Properties predicted by machine learning for known or invented materials (not first-principles results).

With ML-r2SCAN, we obtain for Na3Co3Ge4O14 (Cm, no. 8) (at 300 K) a kL (no isotope scattering) of 8 W/(m·K). Calculations on Na3BaSr2Sb3 (Amm2, no. 38) (at 300 K) with ML-r²SCAN+rVV10 yield a kL (no isotope scattering) of 2.0 W/(m·K). With ML-r2SCAN, we obtain for AlTiSbO6 (P42nm, no. 102) (at 300 K) a kL (no isotope scattering) of 16 W/(m·K). Calculations on PtSn7O16 (Immm, no. 71) (at 300 K) with ML-r2SCAN yield a kL (no isotope scattering) of 33 W/(m·K). Calculations on Ba2AlGa3O8 (Pmn21, no. 31) (at 300 K) with ML-r2SCAN yield a kL (no isotope scattering) of 1.3 W/(m·K). Calculations on Ni4Nb2O9 (P-3c1) (at 300 K) with ML-r²SCAN+U yield a kL (no isotope scattering) of 7 W/(m·K). Calculations on AlGd2O4Br (P3m1, no. 156) (at 300 K) with ML-r2SCAN yield a kL (no isotope scattering) of 6 W/(m·K). With ML-r2SCAN, we obtain for YGeAsO6 (P312) (at 300 K) a kL (no isotope scattering) of 15 W/(m·K). With ML-r²SCAN+U, we obtain for LiNi2TiSi2O8 (P-1, no. 2) (at 300 K) a kL (no isotope scattering) of 7 W/(m·K). Calculations on Y6SeO12 (R-3, no. 148) with ML-r2SCAN yield a κL (avg., isotopically pure, 300 K, r2SCAN-BTE) of 6 W/(m·K). Calculations on Ba3SrMg2Ti4O14 (Cm, no. 8) (at 300 K) with ML-r2SCAN yield a kL (no isotope scattering) of 3 W/(m·K). With ML-r2SCAN, we obtain for HgZn3O4 (Pm, no. 6) (at 300 K) a kL (no isotope scattering) of 5 W/(m·K). With ML-r2SCAN, we obtain for Mg3CdPdAu6F42 (Ima2, no. 46) (at 300 K) a kL (no isotope scattering) of 0.7 W/(m·K). With ML-r2SCAN, we obtain for BaSn(DyO3)2 (R-3) (at 300 K) a kL (no isotope scattering) of 4 W/(m·K). Calculations on ScTaO4 (P21/c) (at 300 K) with ML-r2SCAN yield a kL (no isotope scattering) of 9 W/(m·K). Calculations on K8Ca5Mg2Sn2P34 (P-1, no. 2) (temperature: 300) with ML-r2SCAN yield a κL (avg., isotopically pure, 300 K, r2SCAN-BTE) of 0.7 W/(m·K). With ML-r2SCAN, we obtain for InSbTe (Pnma, no. 62) (temperature: 300) a κL (avg., isotopically pure, 300 K, r2SCAN-BTE) of 3.2 W/(m·K). With ML-r2SCAN, we obtain for Th2Ti(SO4)2(PoO3)2 (P-1, no. 2) (at 300 K) a kL (no isotope scattering) of 1.3 W/(m·K). With ML-r²SCAN+rVV10, we obtain for BiVO4 (Imma, no. 74) (at 300 K) a kL (no isotope scattering) of 1.8 W/(m·K). With ML-r2SCAN, we obtain for LiBaInF6 (P-31c) (temperature: 300) a κL (avg., isotopically pure, 300 K, r2SCAN-BTE) of 1.5 W/(m·K). With ML-r²SCAN+rVV10, we obtain for Cs2NaAlN2 (P21/c, no. 14) (at 300 K) a kL (no isotope scattering) of 2.0 W/(m·K). Calculations on CuAlOSe (P21/c, no. 14) (at 300 K) with ML-r2SCAN yield a kL (no isotope scattering) of 1.7 W/(m·K). Calculations on SrSc3TcBi5O15 (P1, no. 1) (at 300 K) with ML-r2SCAN yield a kL (no isotope scattering) of 1.6 W/(m·K). Calculations on BaNi2F6 (P-31m, no. 162) (at 300 K) with ML-r²SCAN+U yield a kL (no isotope scattering) of 3 W/(m·K).